Estimates for ideal, clean interfaces

F-43m GaSb(110) on Immm RbO(001) / ML-r²SCAN+rVV10 / ideal work of separation: 0.3 J m-2
Fm-3m VN(100) on Im-3m Mo(110) / ML-r²SCAN+rVV10 / ideal work of separation: 3.1 J m-2
Fd-3m La2Zr2O7(110) on F-43m ZnS(110) / ML-r²SCAN+rVV10 / ideal work of separation: 0.8 J m-2
cubic CdTe(110)/scheelite-type HfGeO4(001) interface / ML-r²SCAN+rVV10 / ideal work of separation: 0.3 J m-2
MAX-phase Ti2AlN(0001)/orthorhombic GeSe(001) interface / ML-r²SCAN+rVV10 (remark: this method failed a lab check: work of separation) / ideal work of separation: 3 J m-2
Fm-3m Pd(100) on I4/mmm Sr2TiO4(001) / ML-r²SCAN+rVV10 (remark: this method failed a lab check: work of separation) / ideal work of separation: 1.3 J m-2
fcc Ni(111)/hexagonal AcCl3(10-10) interface / ML-r²SCAN+rVV10 (remark: this method failed a lab check: work of separation) / ideal work of separation: 0.7 J m-2
L12 ThRh3(100)/cubic ZrRu(100) interface / ML-r²SCAN+rVV10 / ideal work of separation: 5.6 J m-2
monoclinic ZnWO4(110)/tetragonal SrWO4(101) interface / ML-r²SCAN+rVV10 / ideal work of separation: 0.7 J m-2
Cu3Au(111) on ZrO2(001) (tetragonal zirconia structure) / ML-r²SCAN+rVV10 (remark: this method failed a lab check: a work of adhesion's change between two substrates) / ideal work of separation: 0.8 J m-2
hexagonal Zr(0001)/orthorhombic SrCaGe(001) interface / ML-r²SCAN+rVV10 (remark: this method failed a lab check: work of separation) / ideal work of separation: 1.7 J m-2
triclinic Te3SeO8(001)/orthorhombic KO(110) interface / ML-r²SCAN+rVV10 / ideal work of separation: 0.5 J m-2
P4/mmm MnIr(110) on P63/mmc Ti3AlC2(0001) / ML-r²SCAN+rVV10 / ideal work of separation: 4.9 J m-2
fcc Ag(100)/fcc Pb(100) interface / ML-r²SCAN+rVV10 / ideal work of separation: 1.5 J m-2
Si-terminated Ti3SiC2(0001) (312 MAX type) with a Pb(001) overlayer / ML-r²SCAN+rVV10 (remark: this method has passed no lab check, and failed one on pairs that react) / ideal work of separation: 1.1 J m-2
rhombohedral CaCN2(11-20)/hexagonal BN(0001) interface / ML-r²SCAN+rVV10 / ideal work of separation: 0.3 J m-2
rhombohedral Y2C(0001)/cubic Fe(111) interface / ML-r²SCAN+rVV10 / ideal work of separation: 2.7 J m-2
tetragonal TaO2(100)/rhombohedral Al2O3(01-12) interface / ML-r²SCAN+rVV10 (remark: this method failed a lab check: work of separation) / ideal work of separation: 1.1 J m-2
B2 ErMg(111)/hexagonal MoTe2(0001) interface / ML-r²SCAN+rVV10 (remark: this method failed a lab check: work of separation) / ideal work of separation: 1.6 J m-2
monoclinic Cu2GeS3(010)/c-BN(110) interface / ML-r²SCAN+rVV10 / ideal work of separation: 0.8 J m-2
hexagonal Hf(10-11)/orthorhombic K2S3(110) interface / ML-r²SCAN+rVV10 (remark: this method failed a lab check: work of separation) / ideal work of separation: 2.8 J m-2
Pa-3 PdAs2(111) on P6222 TaGe2(0001) / ML-r²SCAN+rVV10 / ideal work of separation: 2.5 J m-2
orthorhombic Ni3B(010)/tetragonal TaO2(100) interface / ML-r²SCAN+rVV10 / ideal work of separation: 2.4 J m-2
P6/mmm ScB2(11-20) on R3m KBrO3(11-20) / ML-r²SCAN+rVV10 (remark: this method failed a lab check: work of separation) / ideal work of separation: 3.7 J m-2